MgS/In0.3125Al0.6875As on In0.3125Ga0.6875As(110)
functional: ML-HSE06 + spin-orbit coupling
remark: this method failed a lab check
electron barrier from the first layer into the second: -0.11 eV

Al₀.₅₆₂₅Ga₀.₄₃₇₅As₀.₅₆₂₅P₀.₄₃₇₅/Mg₀.₅₆₂₅Zn₀.₄₃₇₅S grown on ZnSe(001)
functional: ML-HSE06 + spin-orbit coupling
remark: this method failed a lab check
electron barrier from the first layer into the second: 0.11 eV

In0.0625Al0.9375As0.4375P0.5625/Zn0.6875Cd0.3125Se0.75Te0.25 on InP(110)
functional: ML-HSE06 + spin-orbit coupling
remark: this method failed a lab check
electron barrier from the first layer into the second: -0.18 eV

GaSb₀.₁₂₅As₀.₈₇₅/In₀.₁₈₇₅Al₀.₈₁₂₅As₀.₈₇₅Sb₀.₁₂₅ grown on InP(110)
functional: ML-HSE06 + spin-orbit coupling
remark: this method failed a lab check
electron barrier from the first layer into the second: 0.78 eV

Hg₀.₁₈₇₅Zn₀.₃₁₂₅Mg₀.₅S/GaAs grown on In₀.₁₈₇₅Al₀.₈₁₂₅P(001)
functional: ML-HSE06 + spin-orbit coupling
remark: this method failed a lab check
electron barrier from the first layer into the second: 0.24 eV

AlP/AlAs0.5Sb0.5 on InP(001)
functional: ML-HSE06 + spin-orbit coupling
remark: this method failed a lab check
electron barrier from the first layer into the second: 0.65 eV

Al0.6875Ga0.3125As/Al0.1875Ga0.8125As0.9375Sb0.0625 on GaAs(110)
functional: ML-HSE06 + spin-orbit coupling
remark: this method failed a lab check
electron barrier from the first layer into the second: -0.13 eV

ZnTe₀.₈₁₂₅S₀.₁₈₇₅/Mg₀.₅₆₂₅Cd₀.₄₃₇₅Se grown on InP(001)
functional: ML-HSE06 + spin-orbit coupling
remark: this method failed a lab check
electron barrier from the first layer into the second: -0.65 eV